Learned estimates of DFT results for possibly hypothetical materials

According to ML-r2SCAN+rVV10 with HSE06 band edges, R-3m RbDyO2(10-14) on C2/m Al2O3(100) (remark: 4f levels left out) has a conduction band offset of RbDyO₂ with respect to Al₂O₃ of -0.68 eV. At the ML-r2SCAN+rVV10 with HSE06 band edges level, MgS(100) (Fm-3m) deposited on Sc₂S₃(001) (Fddd) shows a conduction band offset of MgS with respect to Sc₂S₃ of 1.47 eV. According to ML-r2SCAN+rVV10 with HSE06 band edges, SnSe(100) (Pnma) deposited on In₂Si₂O₇(010) (C2/m) has a conduction band offset of SnSe with respect to In₂Si₂O₇ of -0.65 eV. According to ML-r2SCAN+rVV10 with HSE06 band edges, P63/mmc WS2(0001) on P-3m1 BaMg2Sb2(0001) has a conduction band offset of WS₂ with respect to BaMg₂Sb₂ of -0.70 eV. According to ML-r2SCAN+rVV10 with HSE06 band edges, Fd-3m Ge(100) on P42/mnm TiO2(101) has a conduction band offset of Ge with respect to TiO₂ of 0.23 eV. According to ML-r2SCAN+rVV10 with HSE06 band edges, YNiSb(110) (F-43m) deposited on CuInS₂(101) (I-42d) has a conduction band offset of YNiSb with respect to CuInS₂ of -0.10 eV. At the ML-r2SCAN+rVV10 with HSE06 band edges level, MgBr₂(0001) (P-3m1) deposited on Nb₂O₅(111) (C2/c) shows a conduction band offset of MgBr₂ with respect to Nb₂O₅ of 1.75 eV. At the ML-r2SCAN+rVV10 with HSE06 band edges level, P-3m1 Ge2As2Te5(0001) on P3221 SiO2(10-10) shows a conduction band offset of Ge₂As₂Te₅ with respect to SiO₂ of -3.47 eV. According to ML-r2SCAN+rVV10 with HSE06 band edges, Cu₂ZnSnSe₄(001) (I-4) deposited on CsCl(110) (Pm-3m) has a conduction band offset of Cu₂ZnSnSe₄ with respect to CsCl of -3.10 eV. According to ML-r2SCAN+rVV10 with HSE06 band edges, InN(10-10) (P6₃mc) deposited on CuSbS₂(001) (Pnma) has a conduction band offset of InN with respect to CuSbS₂ of -1.53 eV. At the ML-r2SCAN+rVV10 with HSE06 band edges level, AgInSe₂(110) (I-42d) deposited on Si₃N₄(11-20) (P6₃/m) shows a conduction band offset of AgInSe₂ with respect to Si₃N₄ of -3.85 eV. According to ML-r2SCAN+rVV10 with HSE06 band edges, I-42d CuAlS2(110) on I4/mmm Ba2SnO4(001) has a conduction band offset of CuAlS₂ with respect to Ba₂SnO₄ of 0.01 eV. According to ML-r2SCAN+rVV10 with HSE06 band edges, Ge₄As₂Te₇(0001) (R-3m) deposited on CaSnO₃(010) (Pnma) has a conduction band offset of Ge₄As₂Te₇ with respect to CaSnO₃ of -1.71 eV. According to ML-r2SCAN+rVV10 with HSE06 band edges, P63/mmc MoSe2(0001) on P63/mmc MoTe2(0001) has a conduction band offset of MoSe₂ with respect to MoTe₂ of 0.05 eV. According to ML-r2SCAN+rVV10 with HSE06 band edges, InI(010) (Cmcm) deposited on PbI₂(0001) (P6₃mc) [4H polytype] has a conduction band offset of InI with respect to PbI₂ of 1.15 eV. At the ML-r2SCAN+rVV10 with HSE06 band edges level, BaSnO₃(110) (Pm-3m) deposited on AlP(110) (F-43m) shows a conduction band offset of BaSnO₃ with respect to AlP of -2.11 eV.